Machine-learning estimates, not calculations

- indium(001) on bismuth tantalate (110): surrogate r2SCAN+rVV10 (remark: this method failed a lab check: work of separation) work of separation 0.8 J/m²
- Pm-3m ScPd3(111) on Fm-3m Ac(100): surrogate r2SCAN+rVV10 work of separation 2.7 J/m²